## ZnLaCsTe3 in Cmcm, lithium dopant on a zinc site (Li_Zn)
an ML model of the study of a defect (r2SCAN, against HSE06's band edges, with one trapped carrier's self-interaction removed) results
remark: further charges may be stable
defect's formation energy in mid-gap, under the growth that favours it: -0.2 eV

## CdAlScSiN4 in P-1, (01-1) slab
ML-r2SCAN+rVV10 results
ionization potential: 4.8 eV

## Ra2Zn2O2TeSe in P3m1, at 300 K
ML-r²SCAN results
isotopically pure lattice thermal conductivity: 2.6 W/(m K)

## AlIrSc in Immm
ML-r²SCAN results
plasma frequency: 4.3 eV

## amorphous Si53Mg22Sr15Sc10 oxide
ML-r²SCAN results
remark: a learned potential made the glass
formation energy: -3.1 eV/atom

## Zr2O4Se in P21/c
ML-r²SCAN results
electron effective mass: 1.1 m_e

## Pb0.5Ca0.5HfO3/SrTi0.75Zr0.25O3 heterojunction, strained to AgNbO3 (001)
an ML model of a dielectric-dependent hybrid + spin-orbit coupling results
remark: this method failed a lab check
electron barrier from the first layer into the second: -1.8 eV

## GaTe monolayer supported on Cd(10-10)
ML-r2SCAN+rVV10 results
unrelaxed work of separation: 0.3 J/m²